However they are worded, all statements below give machine-learned estimates of the named method's results, not calculations or measurements. Some random noise has been added.

If estimated r2SCAN+rVV10 is used for Al3Sc(111) on rock salt-type ZrC(001) with Mn at an areal density of 6.8 nm^-2 trapped beneath the film (remark: this method has passed no lab check, and failed one on pairs that react), the resulting work of adhesion (energy per area to part the interface into relaxed surfaces, leaving the impurity where the energy is lower) is 3.2 J/m².
The predicted pair binding energy for the Ca_W substitutional defect paired with the Hf interstitial at nearest-neighbour distance in bulk 2H-WSe2 (remark: all defects neutral), using estimated HSE06, is 2.3 eV.
We report the estimated r2SCAN dopant segregation energy (best interface site relative to the semiconductor interior, negative if the interface is preferred) for Sn occupying one Ge site at the interface of Ge(001) with an overlayer of RhGe (remark: an idealized interface) as -0.22 eV.
Checked the estimated r2SCAN+rVV10 work of adhesion (energy per area to part the interface into relaxed surfaces, leaving the impurity where the energy is lower) for Sb(0001)/Ta-ended Ta2N(0001) (ε-Fe2N structure) with Cr at a dose of 8.3e14 cm^-2 between film and substrate (remark: this method has passed no lab check, and failed one on pairs that react) and got 3.0 J/m2.
For Ti-ended TiB2(0001) (aluminium diboride structure) covered first with 1.3e15 S atoms per square centimetre and then with Au(111) (remark: not checked against measurements), the estimated r2SCAN relaxed work of adhesion is about 0.9 J/m2.
Estimated complex binding energy (sum of the two neutral formation energies minus that of the neutral pair) for Al2O3 (R-3c) containing the Li-on-Al substitution and Cl substituting for O as nearest neighbours (estimated HSE06): 7.9 eV.
As for an extra Cu atom between lattice sites at the boundary between Si(111) and a film of Pt2Ga3 (remark: an idealized interface), the interfacial segregation energy with estimated r2SCAN comes out at about -1.22 eV.
Estimated HSE06 binding energy for the nearest-neighbour configuration of one P atom in place of a host S atom and one O atom in an interstitial position in bulk 2H-MoS2 (remark: all defects neutral): about 1.7 eV.
Based on estimated HSE06, the defect-pair binding energy for the Ge-on-Y substitution adjacent to the Si_O substitutional defect in bixbyite Y2O3 (remark: all defects neutral) is estimated at about 4.7 eV.
